Estimated by a model fitted to DFT

When the In-on-Hf substitution paired with Ni at a site normally held by Hf at nearest-neighbour distance in monoclinic HfO2 is calculated with ML-HSE06, the E_B (neutral) is 0.66 eV.

We ran estimated HSE06 on one P atom in place of a host Si atom in the first coordination shell of Ge at a site normally held by C in 3C-SiC and found that its binding energy (positive if they attract) (between neutral defects) is 0.44 eV.

We ran estimated HSE06 on a Li_i interstitial next to interstitial N in germanium and found that its Fermi-level-dependent binding energy at mid-gap is 0.88 eV.

When silicon at an oxygen site next to strontium substituting for zinc in wurtzite ZnO is calculated with ML-predicted HSE06, the energy gain upon Si_O(+4) + Sr_Zn(0) → Si_O–Sr_Zn(+4) is 0.86 eV.

We ran ML-predicted HSE06 on selenium in place of one oxygen atom paired with interstitial iron in β-Ga2O3 and found that its binding energy (positive if they attract) (Se_O(+4) + Fe_i(+2) → Se_O–Fe_i(+6)) is -1.62 eV.

When a C_O substitution paired with potassium replacing an aluminum atom in sapphire (Al2O3) is calculated with estimated HSE06, the binding energy (positive if they attract) (C_O(+3) + K_Al(-1) → C_O–K_Al(+2)) is 5.34 eV.

We ran ML-HSE06 on interstitial H next to interstitial Ni in wurtzite GaN and found that its binding energy (positive if they attract) (Fermi level at mid-gap) is 0.25 eV.

We ran ML-estimated HSE06 on the Cl_S-Cr_i complex in bulk 2H-MoS2 and found that its binding energy (positive if they attract) (Cl_S(0) + Cr_i(+1) → Cl_S–Cr_i(+1)) is 0.44 eV.

When Cr at an interstitial site with a vacancy on the Si sublattice as its nearest neighbour in diamond cubic Si (space group Fd-3m) is calculated with surrogate HSE06, the complex binding energy, v_Si(-2) + Cr_i(+1) → v_Si–Cr_i(-1) is 2.68 eV.

We ran estimated HSE06 on the complex formed by an interstitial vanadium atom and a C dopant on an O site in monoclinic ZrO2 (space group P21/c) and found that its binding energy (positive if they attract) (between neutral defects) is 3.5 eV.

We ran ML-predicted HSE06 on Ge on C's site next to Li on C's site in diamond and found that its charge-conserving binding energy for Ge_C(0) + Li_C(-3) → Ge_C–Li_C(-3) is -0.94 eV.

We ran ML-predicted HSE06 on the Cd_Al-Se_N pair in wurtzite AlN (space group P63mc) and found that its binding energy, neutral complex from neutral partners is 5.2 eV.

We ran estimated HSE06 on the C_O-Na_Si pair in alpha-quartz SiO2 (space group P3221) and found that its fixed-charge binding energy for C_O(-2) + Na_Si(-3) → C_O–Na_Si(-5) is -3.52 eV.

We ran ML-estimated HSE06 on the V_Si defect paired with P substituting for N at nearest-neighbour distance in β-Si3N4 (space group P63/m) and found that its fixed-charge binding energy (q = -3) is 2.48 eV.

When Be substituting for Ga paired with Hf substituting for Ga in zinc-blende GaSb (space group F-43m) is calculated with ML-estimated HSE06, the fixed-charge binding energy for Be_Ga(-1) + Hf_Ga(+1) → Be_Ga–Hf_Ga(0) is 0.26 eV.

We ran surrogate HSE06 on C on N's site next to Li on B's site in bulk hexagonal BN and found that its Fermi-level-dependent binding energy at mid-gap is 0.55 eV.